Surrogate-model predictions

surrogate HSE06 run on α-Al2O3, Nb replacing an Al atom beside Mg in place of one Al atom finished: binding energy (positive if they attract) (between neutral defects) = 4.94 eV
estimated r2SCAN run on LiTaO3 (R3c), migration of interstitial Ru, rhombohedral, charge +1 finished: migration enthalpy = 1.94 eV
ML-estimated HSE06 run on tetragonal SrTiO3 (I4/mcm), extra, interstitial F atom beside a Te_O substitution finished: fixed-charge binding energy for Te_O(+2) + F_i(-1) → Te_O–F_i(+1) = 0.78 eV
ML-estimated r2SCAN run on SiC, Si-site H with an adjacent Si vacancy with charge -1, 3C finished: migration barrier = 3.99 eV
surrogate HSE06 run on wurtzite ZnO, single Zn interstitial adjacent to the K_i defect finished: charge-conserving binding energy for K_i(+1) + Zn_i(+2) → K_i–Zn_i(+3) = -0.8 eV
ML-predicted HSE06 run on wurtzite GaN, Cd_Ga substitution next to tungsten on the gallium site (remark: shallow levels aren't counted) finished: transition level above valence band (+2/+1) = 1.66 eV
estimated HSE06 run on monoclinic HfO2 (P21/c), Ta_Hf-Co_i complex (remark: shallow levels aren't counted) finished: transition level above valence band (+2/+1) = 3.8 eV
ML-estimated r2SCAN run on zinc-blende GaP, interstitial Si atoms, q = -2 finished: migration barrier = 0.95 eV